Surrogate-model predictions

Pnma Cr3C2(100) on I-4 ZnAl2Se4(100) / ML-estimated r2SCAN+rVV10 (remark: this method failed a lab check: work of separation) / work of separation W_sep: 1.7 J m⁻²
YSb(100) (Fm-3m)/BaHBr(001) (P4/nmm) stack / ML-estimated r2SCAN+rVV10 (remark: this method failed a lab check: work of separation) / work of separation W_sep: 0.76 J m⁻²
BAs(110) (F-43m)/Ag₃PO₄(110) (P-43n) stack / ML-estimated r2SCAN+rVV10 / work of separation W_sep: 1.34 J m⁻²
P42/mnm MoO2(001) on Cmcm TiSi2(010) / ML-estimated r2SCAN+rVV10 / work of separation W_sep: 3.69 J m⁻²
TiO₂(112) (I4₁/amd)/CeO₂(110) (Fm-3m) stack / ML-estimated r2SCAN+rVV10 / work of separation W_sep: 0.65 J m⁻²
Pm-3m Fe4N(100) on Pnma Ir3Si4(100) / ML-estimated r2SCAN+rVV10 / work of separation W_sep: 4.19 J m⁻²
TaIr₃(100) (Pm-3m)/IrO₂(110) (P4₂/mnm) stack / ML-estimated r2SCAN+rVV10 / work of separation W_sep: 4.19 J m⁻²
P63/mmc Hf(10-11) on Pnma LaRhO3(100) / ML-estimated r2SCAN+rVV10 (remark: this method failed a lab check: work of separation) / work of separation W_sep: 5.64 J m⁻²
BaPd(010) (Cmcm)/TlSbTe₂(11-20) (R-3m) stack / ML-estimated r2SCAN+rVV10 (remark: this method failed a lab check: work of separation) / work of separation W_sep: 1.26 J m⁻²
ScAl₃(100) (Pm-3m)/Zr₅Ge₃(10-10) (P6₃/mcm) stack / ML-estimated r2SCAN+rVV10 / work of separation W_sep: 3.12 J m⁻²
F-43m NiMnSb(100) on R-3m PdCoO2(01-12) / ML-estimated r2SCAN+rVV10 / work of separation W_sep: 2.64 J m⁻²
MgAg(100) (Pm-3m)/CdSe(11-20) (P6₃mc) stack / ML-estimated r2SCAN+rVV10 (remark: this method failed a lab check: work of separation) / work of separation W_sep: 0.97 J m⁻²